Estimated by a model fitted to DFT

## alpha-aluminium oxide (R-3c, #167), H_i-Cl_i associate
ML-estimated HSE06 results
binding energy (positive if they attract) (Cl_i(-1) + H_i(+1) → Cl_i–H_i(0)): 1.77 eV

## zinc-blende indium(III) phosphide, H_i-Cu_i associate
ML-estimated HSE06 results
binding energy (positive if they attract) (Cu_i(+1) + H_i(-1) → Cu_i–H_i(0)): 0.88 eV

## β-gallia, Na_i-Be_i associate
ML-HSE06 results
binding energy (positive if they attract) (Be_i(0) + Na_i(+1) → Be_i–Na_i(+1)): 0.26 eV

## quartz-type germanium oxide, Li_i-Mg_Ge associate
surrogate HSE06 results
remark: shallow levels aren't counted
transition level above valence band (+1/0): 1.77 eV

## zinc-blende ZnS, Nb_Zn-Ga_Zn associate
ML-predicted HSE06 results
remark: shallow levels aren't counted
transition level above valence band (+2/+1): 2.12 eV

## tungstenite (tungsten disulphide) (P63/mmc, #194), Li_i-B_W associate
ML-predicted HSE06 results
binding energy (positive if they attract) (Fermi level at mid-gap): 1.51 eV

## TiO2 (I41/amd), Re migration by the vacancy mechanism, anatase, on Ti's site, paired with a vacancy of Ti, charge -3
surrogate HSE06 results
migration barrier: 2.86 eV

## garnet Y3Al5O12, diffusion of interstitial Be, +2 charge state
estimated HSE06 results
migration barrier: 0.85 eV